Estimates, from a fitted model

# ML-estimated Debye temperature [K]; ML-estimated formation enthalpy [eV/atom]
Zn0.98Pd0.02 (P63/mmc) 335 -0.10
Ti9NbN7 693 -1.64
RhSc2 235 -0.73
Zr4SiIr (P4/mcc) 308 -0.78
ZnCa2As2 326 -1.04
HfTi2Se6 215 -1.28
La5N4 281 -1.44
NbTaHoVGa 253 -0.29
Hf0.11Ti0.89 341 -0.04
Li2BaCo 161 0.04
BaI1.8Br0.2 144 -2.17
LaNi2N2 431 -0.74
ScGeTe3 188 -0.75
SrAl0.7O0.3Ru 254 -0.76
Ta2NdRu2 227 -0.33
BMoRh (Pnma) 547 -0.43